These calculated values have been blurred a little, so none is exact.

In approximate HSE, the energy relative to the main interface site (in place of Ge, in the third atomic layer of Si0.75Ge0.25) associated with substitutional Bi on Ge or Si sites at the Si/Si0.75Ge0.25(001) heterointerface (1.66×10¹⁴ cm⁻²) (remark: the alloy is an ordered stand-in) is about -0.03 eV.
Question: For bismuth occupying the arsenic site at the boundary between the Al0.25Ga0.75As layer and the underlying GaAs(001) (1.56×10¹⁴ cm⁻²), what is the energy relative to the main interface site (in place of As, in the interior of GaAs) in approximate HSE? Answer: about -0.02 eV.
The short answer is that the approximate HSE segregation energy (from the interior of Si0.5Ge0.5) for the Si0.5Ge0.5/Ge(001) heterojunction with an interfacial Ge or Si atom replaced by Tl (1.55×10¹⁴ cm⁻²) (remark: the alloy is an ordered stand-in) is -0.2 eV.
With exchange and correlation described by approximate r2SCAN+rVV10 with HSE06 band edges, the hole barrier for a Pd(111) (Fm-3m) contact on GeO2(10-11) (P3121) (remark: this method failed a lab check: a barrier's change between two metals on one substrate) is 3.3 eV.
System: Ge_Y-Ca_Y in C-type yttrium sesquioxide; functional: approximate HSE; binding energy (positive if they attract) (Fermi level at mid-gap): 0.38 eV.
System: V_Al-O_N in AlN (aluminium nitride) (remark: v_Al can rearrange into a lower defect); functional: approximate PBE0; binding energy (positive if they attract) (O_N(+1) + v_Al(0) → O_N–v_Al(+1)): 1.2 eV.
System: aluminum in tantalum at 800 K; functional: approximate r²SCAN; segregation energy at the deepest site: -0.9 eV.
At the approximate HSE level, the migration barrier (along [0 0 1]) for Mn interstitial migration in α-quartz germanium(IV) oxide (#152, doubly positive, unpaired electrons: 5) is 0.1 eV.
The electron barrier that approximate r2SCAN with HSE06 band edges assigns to Fe3Si on Si(001), with segregated Se (remark: this method failed its lab check) is about 0.79 eV.
